Machine-learning estimates, not calculations

According to surrogate r2SCAN+rVV10, a film of cubic CaSe (100) on cubic TiPtGe (100) has a work of separation of 1.5 J/m².
At the surrogate r2SCAN+rVV10 level, a film of TaN (10$\bar{1}$0) (P$\bar{6}$m2) on B1 ThSe (100) shows a work of separation of 2.3 J/m².
According to surrogate r2SCAN+rVV10, the Au (111)/orthorhombic perovskite-structured LaGaO$_3$ (100) interface (remark: this method failed a lab check: a work of adhesion's change between two substrates) has a work of separation of 0.8 J/m².
At the surrogate r2SCAN+rVV10 level, a film of A15 W (100) on cubic ScPd$_3$ (100) shows a work of separation of 4.4 J/m².